Calculated results with some random noise added

crystal; space group; system; theory; remark; result
ZrO2; P21/c; silicon hopping via vacancies, monoclinic, on Zr's site, paired with a vacancy of Zr, charge -4; approximate HSE06; -; diffusion barrier (within the (0 1 -1) plane) 5.16 eV
zinc-blende CdTe; -; He interstitial in charge state 0; approximate HSE06; -; long-range migration barrier (in all three dimensions) 0.52 eV
SiC; P63mc; diffusing Fe interstitials [0], 4H, unpaired electrons: 2; approximate r2SCAN; -; migration barrier (within the (0 0 1) plane) 2.15 eV
TiO2; -; interstitial Fe atom with charge +3, rutile, unpaired electrons: 3; approximate HSE06; "The test that the top is a first-order saddle didn't settle; If the spin changes on the way, to 5 unpaired electrons, the barrier in r2SCAN could be as low as 0.20 eV; In HSE06 the form with 5 unpaired electrons is 0.30 eV lower, and its own barrier is 0.24 eV"; migration barrier (along [0 0 1]) 0.32 eV